At the ML-HSE06 with spin–orbit coupling level, the In₀.₈₁₂₅Al₀.₁₈₇₅P/GaAs₀.₃₁₂₅P₀.₆₈₇₅ heterojunction (substrate: In₀.₅₆₂₅Al₀.₄₃₇₅As(001)) (remark: this method failed a lab check) shows a valence-band offset (In₀.₈₁₂₅Al₀.₁₈₇₅P minus GaAs₀.₃₁₂₅P₀.₆₈₇₅) of -0.51 eV.
According to ML-r2SCAN+rVV10, non-crystalline Si₀.₅₉Hf₀.₄₁O₁.₀₂N₀.₆₅ (remark: a learned potential made the glass) has a density (d) of 5.71 g/cc.
According to ML-r2SCAN+D3, amorphous Ge8Sb5S87 (remark: a learned potential made the glass) has a ΔE_form of -0.03 eV/atom.
According to ML-r²SCAN, a (111) slab of Na2 Np1 O6 Y1 [P2₁/c] has a specific surface energy of 0.90 J m-2.
At the ML-r2SCAN+rVV10 with HSE06 band edges level, β-YSF (0001) deposited on PbFCl-type LaSF (001) shows a valence-band offset (YSF minus LaSF) of -0.10 eV.
At the ML-r²SCAN level, Cu1 Ga5 In1 [P4/mmm] shows a formation energy per atom of 0.11 eV/atom.
At the ML-r²SCAN level, the (101) surface of C2H6NaO3PSe [P21/c] shows an E_vac − E_VBM of 5.51 eV.
At the ML-r²SCAN level, amorphous Al47Sc19S18Ta16 oxide (remark: a learned potential made the glass) shows a ΔE_form of -3.07 eV/atom.